Machine-learning estimates, not calculations

Q: What does surrogate HSE06 give for a nearest-neighbor H(i)–Cl(i) pair in zinc-blende GaP (F-43m, No. 216)?
A: The Eb ((Cl(i)–H(i))′′ formed from Cl(i)′ + H(i)′, isolated defects minus complex) is 0.06 eV.

Task: estimate the ML-HSE06 result for Sb on Si's site next to Zn on Si's site in zinc-blende SiGe (F-43m) (an ordered alloy).
Answer: Eb ((Sb(Si)–Zn(Si))^{×} formed from Sb(Si)^{•} + Zn(Si)′, isolated defects minus complex) 0.34 eV